| compound | space group | system | theory | result |
|---|---|---|---|---|
| Zn2NiPt4S4 | P3m1 | (01-11) surface | an ML model of the study of adsorption in HSE06 (starting from r2SCAN's structures) | E_ads of CO (HSE06) -1.5 eV |
| Sc2In3 | P-3m1 | (0001) surface | ML-RPBE | COOH adsorption energy (RPBE) -0.9 eV |
| (120) Ce2IrO6 surface | P212121 | - | ML-RPBE | OH adsorption energy (RPBE) 0.1 eV |
| Pd3Tl8 | P4/mmm | (110) surface | an ML model of the study of adsorption in HSE06+D4 (starting from r2SCAN's structures) | CO adsorption energy (HSE06+D4) -0.9 eV |
| (11-2) C14H12O6S3 surface | C2/c | - | an ML model of the study of adsorption in HSE06+D4 (starting from r2SCAN+rVV10's structures) | CO adsorption energy (HSE06+D4) -0.3 eV |
| (001) Fe5Si2S surface | I4/mcm | - | ML-RPBE | E_ads(H) from RPBE -0.1 eV |
| (20-21) Ir3Sn2Bi surface | P-62m | - | an ML model of the study of adsorption in HSE06+D4 (starting from r2SCAN's structures) | OH adsorption energy (HSE06+D4) 0.0 eV |
| (20-1) Hf2Ti3C4 surface | C2/m | - | ML-BEEF-vdW, on RPBE's structures | adsorption energy ΔE_H calculated with the BEEF-vdW functional -0.8 eV |
| Ti2Ru5GaB2 | P4/mbm | (110) surface | ML-RPBE | E_ads(N) from RPBE -1.2 eV |
| (011) SrPdSn surface | Pnma | - | ML-RPBE | OH adsorption energy (RPBE) -1.2 eV |
| (10-12) HfTi2Ni3 surface | P-3m1 | - | ML-RPBE | E_ads(O) from RPBE -2.5 eV |
| SrMoC2 | Pnma | (102) surface | ML-r2SCAN | H adsorption energy (r2SCAN) -0.9 eV |
| (0001) NiPdTe6 surface | R-3 | - | ML-r2SCAN | DFT-r2SCAN OOH adsorption energy 4.2 eV |
| (10-11) nickel monosulfide surface | P63/mmc | - | ML-RPBE | CO adsorption energy (RPBE) -0.6 eV |
| (100) AgAl surface | P213 | - | ML-r2SCAN | Cl adsorption energy (r2SCAN) -1.5 eV |
| (100) YScPd surface | Pnma | - | an ML model of the study of adsorption in HSE06 (starting from r2SCAN's structures) | E_ads of CO (HSE06) -2.7 eV |
| (112) Yb2Ni2Sn surface | Immm | - | an ML model of the study of adsorption in HSE06+D4 (starting from r2SCAN's structures) | CO adsorption energy (HSE06+D4) -2.1 eV |
| SrNiIrCu | R3m | (01-18) surface | ML-RPBE | E_ads(N) from RPBE -0.3 eV |
| (11-20) HgZn2O3 surface | P-62m | - | ML-r2SCAN | DFT-r2SCAN H2O adsorption energy -0.9 eV |
| (110) ZrPd9Cu2 surface | P4/mmm | - | ML-r2SCAN | DFT-r2SCAN OH adsorption energy -0.6 eV |
| Pt11Ge6 | Amm2 | (104) surface | ML-RPBE | E_ads(N) from RPBE 1.0 eV |
| (010) NaScTiO4 surface | Pnma | - | an ML model of the study of adsorption in HSE06+D4 (starting from r2SCAN's structures) | CO adsorption energy (HSE06+D4) -0.6 eV |
| (100) SiBiGa surface | P213 | - | an ML model of the study of adsorption in HSE06 (starting from r2SCAN's structures) | E_ads of OH (HSE06) -0.5 eV |
| (121) Cu4BeP2 surface | Ibam | - | ML-RPBE | OH adsorption energy (RPBE) -0.5 eV |
| (11-20) Ba2CuSi surface | R3m | - | ML-r2SCAN | DFT-r2SCAN CO adsorption energy -1.5 eV |
| (11-20) GaCr3Se6 surface | R3m | - | an ML model of the study of adsorption in HSE06+D4 (starting from r2SCAN's structures) | adsorption energy ΔE_H calculated with HSE06+D4 0.0 eV |
| (110) Zn3P surface | I-4 | - | ML-r2SCAN | S adsorption energy (r2SCAN) -0.8 eV |
| (101) ZnF surface | P4/mmm | - | ML-RPBE | CO adsorption energy (RPBE) 0.0 eV |
| Zr12BC6Mn5 | P-3m1 | (01-11) surface | an ML model of the study of adsorption in HSE06+D4 (starting from r2SCAN's structures) | adsorption energy ΔE_H calculated with HSE06+D4 -1.4 eV |
| (110) ordered Ti0.5Zr0.5O surface | P4/mmm | - | an ML model of the study of adsorption in HSE06 (starting from r2SCAN's structures) | E_ads of NH3 (HSE06) -0.8 eV |
| ZrRuGe2 | Pbam | (100) surface | ML-RPBE | E_ads(N) from RPBE -0.7 eV |
| (301) Co4Rh5 surface | I4/mmm | - | ML-r2SCAN | O adsorption energy (r2SCAN) -0.1 eV |